hexagonal ScZr₂O₃ (scandium zirconium oxide) (space group P-62m), point defect Va_O⁰, O-rich conditions by ML-DFT-r2SCAN → formation energy E_f 6.2 eV
3C-SiC covered by amorphous Lu₀.₉Sc₀.₁O₁.₅ by ML-r2SCAN with hybrid band edges (remark: a learned potential made the glass; this method failed a lab check) → conduction-band offset ΔE_c (barrier for electrons) 2.8 eV